Estimates, from a fitted model

# ML-estimated thermal conductivity [W/(m K)]
Ca3Ir2O7 = 4.8
scandium erbium titanium oxide Sc₀.₄₈Er₁.₅₂Ti₂O₇ = 1.6
Zr₂As₂Pd = 5.1
BaAg₂SiSe₄ = 0.47
gadolinium niobium oxide Gd₃NbO₇ = 1.0
K₀.₅Li₀.₅LaTi₂O₆ = 2.0
Gd-Ni-Ga compound GdNiGa₂ = 17
ZnSiSb₂ = 13
NdZnSeO = 2.5
lithium potassium fluoride Li₀.₈₅K₀.₁₅F = 4.8
AgGaGe₅Te₁₂ = 0.75
AlSiS₃ = 3.8
strontium cerium fluoride Sr₀.₂Ce₀.₀₀₁F₂.₈ (Fm-3m) = 1.4
zinc beryllium sulfide Zn₀.₆₇Be₀.₃₃S = 7.0
Mg2Ge0.3Si0.7 = 4.0
copper mercury fluoride Cu₀.₆Hg₀.₄F₂ = 1.5
gadolinium yttrium oxide GdYO₃ = 2.9
Eu2BeSb2 = 1.6
zinc magnesium selenide Zn₀.₇₄Mg₀.₂₆Se = 5.0
K₆Na₂SmIn₂F₁₇ = 1.5
Rb₂Zr(BS₃)₂ (R-3m) = 1.1
barium gallium dysprosium oxide Ba₆Ga₄Dy₁₄O₃₃ = 1.6
Si₀.₉Sn₀.₁ = 22
AlAgTe₁.₆Se₀.₄ = 0.68